Estimated by a model fitted to DFT

1. Pm-3m YMg(110) on Pna21 LiB3O5(100): estimated r²SCAN+rVV10 (remark: this method failed a lab check: work of separation) ideal work of separation (W_sep) 1.24 J/m^2
2. pyrite-type PdAs2(110)/orthorhombic Sc2S3(001) interface: estimated r²SCAN+rVV10 (remark: this method failed a lab check: work of separation) ideal work of separation (W_sep) 0.74 J/m^2
3. CrB-type TaB(010)/hexagonal Ti5Si3(10-11) interface: estimated r²SCAN+rVV10 ideal work of separation (W_sep) 5.13 J/m^2
4. Fm-3m TaN(100) on P63/mmc C(0001): estimated r²SCAN+rVV10 ideal work of separation (W_sep) 0.54 J/m^2